Machine-learning estimates, not calculations

Formula; Space group; System; Method; Result
HfZrO4; Pc; pair made of lanthanum at the hafnium position and a vacancy on the hafnium sublattice, ordered alloy structure; estimated DFT-HSE06; Eb (La_{Hf}• + V_{Hf}× -> (La_{Hf}-V_{Hf})•, positive means attraction) 1.4 eV
molybdenite (MoS2); P6_3/mmc; pair made of manganese at the molybdenum position and tantalum at the molybdenum position; estimated DFT-HSE06; Eb (neutral defects, positive means attraction) 0.75 eV